# A fitted model's guesses (not calculations)

[ML-r²SCAN+rVV10] Au(110)–1L GeSe interface: work per unit area to rigidly separate the interface = 1.11 J m-2
[ML-r²SCAN+rVV10] V(110)–1L PtTe2 interface: work per unit area to rigidly separate the interface = 2.19 J m-2
[ML-r²SCAN+rVV10] Re(0001)–1L α-In2Se3 (tetrahedral In down) interface: work per unit area to rigidly separate the interface = 3.04 J m-2
[ML-r²SCAN+rVV10] In(101)–1L ZrS3 interface: work per unit area to rigidly separate the interface = 0.41 J m-2
[ML-r²SCAN+rVV10] monolayer GeSe on Cu(110): work per unit area to rigidly separate the interface = 1.83 J m-2
[ML-r²SCAN+rVV10] Ga(010)–1L PtSe2 interface: work per unit area to rigidly separate the interface = 0.87 J m-2
[ML-r²SCAN+rVV10] monolayer SnSe2 on NiSi2(111): work per unit area to rigidly separate the interface = 0.91 J m-2
[ML-r²SCAN+rVV10] PtTe2–1L α-In2Se3 (tetrahedral In down) interface: work per unit area to rigidly separate the interface = 0.29 J m-2
[ML-r²SCAN+rVV10] Y(10-10)–1L GaS interface: work per unit area to rigidly separate the interface = 6.24 J m-2
[ML-r²SCAN+rVV10] Ag(111)–1L MoSe2 interface: work per unit area to rigidly separate the interface = 0.71 J m-2
[ML-r²SCAN+rVV10] Au(110)–1L SnS2 interface: work per unit area to rigidly separate the interface = 0.82 J m-2
[ML-r²SCAN+rVV10] Zn(0001)–1L GeSe interface: work per unit area to rigidly separate the interface = 0.59 J m-2
[ML-r²SCAN+rVV10] Co(0001)–1L SnSe interface: work per unit area to rigidly separate the interface = 2.30 J m-2
[ML-r²SCAN+rVV10] monolayer HfSe2 on AuAl2(111): work per unit area to rigidly separate the interface = 0.69 J m-2
[ML-r²SCAN+rVV10] monolayer phosphorene on Pd(111): work per unit area to rigidly separate the interface = 2.81 J m-2
[ML-r²SCAN+rVV10] Sb(0001)–1L GeSe interface: work per unit area to rigidly separate the interface = 0.36 J m-2
[ML-r²SCAN+rVV10] Td-WTe2–1L MoSSe (Se side down) interface: work per unit area to rigidly separate the interface = 0.26 J m-2
[ML-r²SCAN+rVV10] Ti3C2Cl2–1L MoTe2 interface: work per unit area to rigidly separate the interface = 0.26 J m-2
[ML-r²SCAN+rVV10] monolayer MoS2 on Cu(110): work per unit area to rigidly separate the interface = 1.13 J m-2
[ML-r²SCAN+rVV10] Sn(101)–1L BiOBr interface: work per unit area to rigidly separate the interface = 0.26 J m-2
[ML-r²SCAN+rVV10] Rh(111)–1L MoSi2N4 interface: work per unit area to rigidly separate the interface = 0.55 J m-2
[ML-r²SCAN+rVV10] Ca2N–1L GaTe interface: work per unit area to rigidly separate the interface = 1.48 J m-2
[ML-r²SCAN+rVV10] NiSi2(111)–1L α-In2Se3 (octahedral In down) interface: work per unit area to rigidly separate the interface = 0.80 J m-2
[ML-r²SCAN+rVV10] CoSi2(111)–1L BiOCl interface: work per unit area to rigidly separate the interface = 0.26 J m-2
[ML-r²SCAN+rVV10] NiSi2(110)–1L GeSe interface: work per unit area to rigidly separate the interface = 0.72 J m-2
[ML-r²SCAN+rVV10] ZrSiTe–1L Sb2Te3 interface: work per unit area to rigidly separate the interface = 0.28 J m-2
[ML-r²SCAN+rVV10] HfSiS–1L GaSe interface: work per unit area to rigidly separate the interface = 0.27 J m-2
[ML-r²SCAN+rVV10] TaN(100)–1L PbI2 interface: work per unit area to rigidly separate the interface = 1.66 J m-2
[ML-r²SCAN+rVV10] NbSe2–1L HfSe2 interface: work per unit area to rigidly separate the interface = 0.26 J m-2
[ML-r²SCAN+rVV10] Sb(01-12)–1L SnO interface: work per unit area to rigidly separate the interface = 0.30 J m-2
[ML-r²SCAN+rVV10] RuO2(110)–1L WSe2 interface: work per unit area to rigidly separate the interface = 0.42 J m-2
[ML-r²SCAN+rVV10] NbC(100)–1L PtTe2 interface: work per unit area to rigidly separate the interface = 0.88 J m-2